Estimated by a model fitted to DFT

With estimated r2SCAN+rVV10, we obtain for Cu3Au(111) on top of orthorhombic perovskite-type LaInO3(100) (remark: this method failed a lab check: a work of adhesion's change between two substrates) a work of separation of 1.26 J/m².
Calculations on the hexagonal MoC(10-11)/orthorhombic YGe(010) interface with estimated r2SCAN+rVV10 yield a work of separation of 3.35 J/m².
With estimated r2SCAN+rVV10, we obtain for the hexagonal Sr(10-10)/hexagonal BeO(11-20) interface (remark: this method failed a lab check: work of separation) a work of separation of 0.48 J/m².
With estimated r2SCAN+rVV10, we obtain for the mullite-type Bi2Al4O9(100)/cubic Cu3NbSe4(110) interface a work of separation of 1.25 J/m².
With estimated r2SCAN+rVV10, we obtain for Tl(0001) on top of HfO2(111) (baddeleyite type) (remark: this method failed a lab check: a work of adhesion's change between two substrates) a work of separation of 0.5 J/m².
With estimated r2SCAN+rVV10, we obtain for P63/mmc Ru(10-11) on Fm-3m Pd(111) a work of separation of 4.91 J/m².
Calculations on the monoclinic MoO2(100)/rhombohedral KDyS2(10-14) interface with estimated r2SCAN+rVV10 (remark: this method failed a lab check: work of separation) yield a work of separation of 0.85 J/m².
Calculations on I4/mcm CoSn2(110) on Fm-3m BaO(100) with estimated r2SCAN+rVV10 (remark: this method failed a lab check: work of separation) yield a work of separation of 0.82 J/m².
Calculations on the monoclinic ZrO2(11-1)/orthorhombic Ag2GeS3(100) interface with estimated r2SCAN+rVV10 yield a work of separation of 0.38 J/m².
Calculations on the orthorhombic IrSi(010)/tetragonal MoSi2(101) interface with estimated r2SCAN+rVV10 yield a work of separation of 3.64 J/m².
Calculations on the hexagonal Ti(10-11)/tetragonal Nb3B2(111) interface with estimated r2SCAN+rVV10 yield a work of separation of 5.32 J/m².
Calculations on P6/mmm LaCu2(0001) on Fm-3m ZrO2(111) with estimated r2SCAN+rVV10 (remark: this method failed a lab check: work of separation) yield a work of separation of 1.14 J/m².
Calculations on the orthorhombic CrB(021)/rhombohedral InF3(01-12) interface with estimated r2SCAN+rVV10 (remark: this method failed a lab check: work of separation) yield a work of separation of 2.14 J/m².
Calculations on the CsCl-type NdHg(110)/cubic LuRh2(110) interface with estimated r2SCAN+rVV10 yield a work of separation of 3.12 J/m².
Calculations on the hexagonal NbN(10-11)/1T-PtTe2(0001) interface with estimated r2SCAN+rVV10 yield a work of separation of 1.94 J/m².
With estimated r2SCAN+rVV10, we obtain for I41md NbAs(101) on P4/nmm LaOF(101) (remark: this method failed a lab check: work of separation) a work of separation of 0.98 J/m².
With estimated r2SCAN+rVV10, we obtain for Hf(0001) on top of ZrO2-terminated cubic perovskite-type BaZrO3(001) (remark: this method failed a lab check: a work of adhesion's change between two substrates) a work of separation of 1.78 J/m².
With estimated r2SCAN+rVV10, we obtain for the orthorhombic BaH2(100)/rhombohedral TlBiS2(01-12) interface a work of separation of 0.99 J/m².
Calculations on Fm-3m PtIn2(110) on Fd-3m Si(110) with estimated r2SCAN+rVV10 (remark: this method failed a lab check: work of separation) yield a work of separation of 2.12 J/m².
With estimated r2SCAN+rVV10, we obtain for the B2 VTc(100)/orthorhombic Cu2GeTe3(101) interface a work of separation of 3.19 J/m².
With estimated r2SCAN+rVV10, we obtain for I4/mmm TaNi2(001) on P-3m1 Ag2BaS2(0001) (remark: this method failed a lab check: work of separation) a work of separation of 1.92 J/m².
Calculations on the cubic LaPt2(100)/tetragonal FePt(100) interface with estimated r2SCAN+rVV10 yield a work of separation of 3.23 J/m².
Calculations on the tetragonal CuAu(101)/monoclinic MoO2(010) interface with estimated r2SCAN+rVV10 yield a work of separation of 0.88 J/m².
With estimated r2SCAN+rVV10, we obtain for Zn(0001) on top of fluorite-type CoSi2(110) (remark: this method has passed no lab check, and failed one on pairs that react) a work of separation of 2.07 J/m².